Calculated results with some random noise added

Within approximate r²SCAN, diffusion of Ga-site Ti via Ga vacancies in hexagonal gallium nitride (P63mc) (wurtzite, -2 charge state) is found to have a 2D migration barrier in the (0 0 1) plane of 2.46 eV.
Within approximate r²SCAN, Ga migration by the interstitial mechanism in ZrO2 (P21/c) (monoclinic, charge +1) is found to have a migration energy (Em) parallel to [1 0 1] of 2.37 eV.
Diffusion of Zn-site Li via Zn vacancies in cubic zinc selenide (F-43m) (zinc-blende, -3 charge state) was studied in approximate r²SCAN (remark: The guest and the vacancy have formal charges of one sign, so they may repel, and be kept together only by the definition), where its 3D migration energy barrier Em equals 1.29 eV.
Within approximate HSE, Au interstitial migration in cubic boron arsenide (F-43m) (zinc-blende, +1 charge state) is found to have a 3D migration energy barrier Em of 0.81 eV.
Within approximate HSE, In interstitial migration in tetragonal germania (P42/mnm) (rutile, +3 charge state) (remark: In r2SCAN a form with the displaced host atom further from the guest, or the host further rearranged, lies up to 0.5 eV below the lowest compact form) is found to have a migration energy (Em) parallel to [0 0 1] of 0.97 eV.
Ag interstitial migration in cubic copper(I) oxide (Pn-3m) (cuprite, +1 charge state) was studied in approximate r²SCAN (remark: The lowest form's or the saddle's largest moves, in the smaller cell and then in HSE06, add up to over 0.8 Å, so HSE06's value is less sure), where its 3D migration energy barrier Em equals 0.11 eV.
Be interstitial migration in tetragonal tin monoxide (P4/nmm) (tetragonal, +2 charge state) was studied in approximate r²SCAN, where its 2D migration barrier in the (0 0 1) plane equals 0.59 eV.
Within approximate r²SCAN, Ru interstitial migration in monoclinic hafnia (P21/c) (monoclinic, +1 charge state, unpaired electrons: 1) is found to have a 2D migration barrier in the (1 0 0) plane of 3.71 eV.